Predictions of a model fitted to DFT for real and hypothetical materials.

BAs(001) covered by HfAl₃ | ML-r²SCAN | interfacial energy 1.17 J/m²
AlGaSb₂(110) covered by PtIn₂ | ML-r²SCAN | interfacial energy 0.58 J/m²